Surrogate-model predictions

[estimated HSE06] Ga2O3 (C2/m), N migration by the interstitial mechanism, β-phase, charge -1: rate-limiting migration barrier = 1.51 eV